{"formula": "lanthanum titanium vanadium nitride LaTiVN4", "sg": "Pna21", "xc": "ML-DD-RSH-CAM with spin-orbit coupling", "estimated band gap [eV]": 2.64}
{"formula": "Cs2SrU2O7", "sg": "I4/mmm", "xc": "ML-HSE06", "estimated band gap [eV]": 3.78}
{"formula": "rubidium gallium uranium bromide RbGaUBr6", "sg": "P-31c", "xc": "ML-HSE06", "estimated band gap [eV]": 2.58}
{"formula": "Ba2MgUO6", "sg": "P21/c", "xc": "ML-DD-r2SCANH with spin-orbit coupling", "estimated band gap [eV]": 4.90}
{"formula": "barium magnesium titanium oxide Ba2MgTi3O9", "sg": "P4/mmm", "xc": "ML-G0W0 with spin-orbit coupling", "estimated band gap [eV]": 3.32}
{"formula": "strontium zinc scandium oxide Sr2ZnScO5", "sg": "Cmc21", "xc": "ML-HSE06", "estimated band gap [eV]": 0.09}
{"formula": "Y14Au2Se5O5", "sg": "Cmcm", "xc": "ML-HSE06", "estimated band gap [eV]": 0.00}
{"formula": "calcium cesium aluminum fluoride CaCsAlF6", "sg": "P-31c", "xc": "ML-HSE06", "estimated band gap [eV]": 9.11}
{"formula": "Si16BO14N", "sg": "P-42m", "xc": "an ML model of an optimally tuned hybrid", "estimated band gap [eV]": 3.04}
{"formula": "boron monophosphide (BP)", "sg": "Pmn21", "xc": "ML-DD-r2SCANH with spin-orbit coupling", "estimated band gap [eV]": 1.82}
{"formula": "La4Y4Zn3CoHO17", "sg": "Fdd2", "xc": "ML-HSE06", "estimated band gap [eV]": 2.72}
{"formula": "CaHClO", "sg": "P-3m1", "xc": "ML-G0W0 with spin-orbit coupling", "estimated band gap [eV]": 8.45}
{"formula": "C10H11CoBiO8", "sg": "P21", "xc": "ML-HSE06", "estimated band gap [eV]": 4.04}
{"formula": "tin molybdenum oxide Sn2MoO4", "sg": "P21/c", "xc": "ML-HSE06", "estimated band gap [eV]": 0.28}
{"formula": "Ga12SbAs4P7", "sg": "P21/m", "xc": "ML-HSE06", "estimated band gap [eV]": 1.28}
{"formula": "calcium molybdenum oxide Ca3MoO5", "sg": "P3", "xc": "ML-HSEsol", "estimated band gap [eV]": 1.70}
{"formula": "Ba8GeSb6O24", "sg": "P1", "xc": "ML-DD-RSH-CAM with spin-orbit coupling", "estimated band gap [eV]": 4.13}
{"formula": "strontium manganese iridium oxide SrMnIrO6", "sg": "P312", "xc": "ML-HSE06", "estimated band gap [eV]": 1.81}
{"formula": "ZnB2Te2Se2", "sg": "C2", "xc": "ML-HSE06", "estimated band gap [eV]": 2.12}
{"formula": "FrZn3", "sg": "I-4m2", "xc": "ML-HSE06", "estimated band gap [eV]": 0.00}
{"formula": "BiZn7O3F13", "sg": "P21", "xc": "ML-HSE06", "estimated band gap [eV]": 2.08}
{"formula": "Te4Si5S8", "sg": "I-4", "xc": "ML-HSE06", "estimated band gap [eV]": 2.02}
{"formula": "Ba16O15S", "sg": "Im-3m", "xc": "ML-HSE06", "estimated band gap [eV]": 3.20}
{"formula": "rubidium yttrium protactinium selenide Rb2Y2PaSe6", "sg": "C2/m", "xc": "ML-HSE06", "estimated band gap [eV]": 2.18}
{"formula": "Lu-V-La compound Lu4VLa5", "sg": "I4", "xc": "ML-HSE06", "estimated band gap [eV]": 0.00}
{"formula": "barium copper sulfide Ba2Cu2S3", "sg": "C2/m", "xc": "ML-HSE06", "estimated band gap [eV]": 1.63}
{"formula": "gadolinium gallium oxide Gd4Ga2O9", "sg": "P21/c", "xc": "ML-HSE06", "estimated band gap [eV]": 5.18}
{"formula": "Al2GeO5", "sg": "C2/c", "xc": "ML-GW (G0W0 from r2SCAN)", "estimated band gap [eV]": 7.39}
{"formula": "CuCr4VOS7", "sg": "R3m", "xc": "ML-HSE06", "estimated band gap [eV]": 1.34}
{"formula": "silver palladium platinum sulfide Ag2PdPtS4", "sg": "Cmmm", "xc": "ML-GW (G0W0 from r2SCAN)", "estimated band gap [eV]": 0.43}
{"formula": "CsNd2LiSe3S", "sg": "Cmcm", "xc": "ML-HSE06", "remark": "4f levels left out", "estimated band gap [eV]": 2.40}
{"formula": "CaZnTeSe", "sg": "C2/c", "xc": "ML-GW (G0W0 from r2SCAN)", "estimated band gap [eV]": 3.01}